In place of calculations or measurements, all entries below give a machine-learned model's estimate of what the named method would yield. Some random noise has been added.

The relaxed adhesion energy (work per area to split the interface, minimized over which surface keeps the impurity) that surrogate r2SCAN assigns to Ag(001) on V-ended cubic perovskite-type SrVO3(001) with 6.9e14 Cr atoms per square centimetre trapped beneath the film (remark: not checked against measurements) is 1.51 J/m².
The entry for Mo(110) on TaN-ended ε-Fe2N-type Ta2N(11-21) with P at a coverage of 0.62 ML trapped beneath the film (remark: not checked against measurements) records the surrogate r2SCAN separation energy per unit area (after relaxation, impurity kept on the side that minimizes the energy) as 2.6 J/m².
The entry for the Fe(110)/NiGe(210) (MnP structure) interface with an amount of Cr equivalent to 0.47 ML (remark: this method has passed no lab check, and failed one on pairs that react) records the surrogate r2SCAN+rVV10 work of separation (relaxed, with the impurity staying on whichever surface gives the lower energy) as 3.3 J/m².
If surrogate r2SCAN+rVV10 is used for the CoAl(110)/Hf-ended aluminium diboride-type HfB2(0001) interface after the addition of O at a dose of 8.2e14 cm^-2 (remark: this method has passed no lab check, and failed one on pairs that react), the resulting relaxed work of separation (impurity left on the energetically preferred surface) is 1.3 J/m².
Going by surrogate r2SCAN+rVV10, the relaxed interfacial work of separation for the interface between Mo(110) and bixbyite-type Sc2O3(110) containing 8.8 F atoms per square nanometre (remark: this method failed a lab check: a work of adhesion's change between two substrates) should be about 1.68 J/m².
The surrogate r2SCAN number for the relaxed adhesion energy (work per area to split the interface, minimized over which surface keeps the impurity) of the V(110)-on-LiTaO3(10-10) (lithium niobate structure) interface carrying Mn at a coverage of 0.59 ML (remark: not checked against measurements) is 1.76 J/m2.
Here the relaxed separation energy per unit area for Na2O(111) (antifluorite structure) covered first with 3.3 atoms/nm² of O and then with Tl(0001) (remark: this method failed a lab check: a work of adhesion's change between two substrates) is given by surrogate r2SCAN+rVV10 as 0.51 J/m².
This section concerns an interface holding Si at 7.6 atoms per nm² between W(110) and orthorhombic perovskite-type CaZrO3(001) (remark: this method failed a lab check: a work of adhesion's change between two substrates), whose relaxed work of adhesion in surrogate r2SCAN+rVV10 is about 1.67 J/m2.
In surrogate r2SCAN+rVV10, the impurity-modified work of separation associated with Cu(111) on B-ended CuAl2-type Mo2B(001) with 4.9e14 S atoms per square centimetre where the two meet (remark: this method has passed no lab check, and failed one on pairs that react) is about 1.3 J/m2.
In surrogate r2SCAN, the interfacial work of separation associated with Co(0001) on rock salt-type TiC(110) with 12.3 atoms of S per square nanometre between them (remark: not checked against measurements) is about 2.0 J/m2.
The short answer is that the surrogate r2SCAN work of separation (relaxed, with the impurity staying on whichever surface gives the lower energy) for an interface holding N at 0.90 monolayer coverage between Al(001) and rock salt-type VN(001) (remark: not checked against measurements) is 0.1 J/m².
Turning to Pb(001) on TaN-ended ε-TaN-type TaN(11-21) with Cl impurities at 1.3e15 cm⁻² where the two meet (remark: this method has passed no lab check, and failed one on pairs that react), the surrogate r2SCAN+rVV10 impurity-modified work of separation amounts to 1.7 J/m².
Method: surrogate r2SCAN; property: film-substrate work of separation (including relaxation, with the impurity remaining on the surface where it is more stable); structure: a film of Mo(110) on Y2O3(110) (bixbyite structure) with O at 6.3 atoms per nm² at the interface (remark: not checked against measurements); value: 0.9 J/m2.
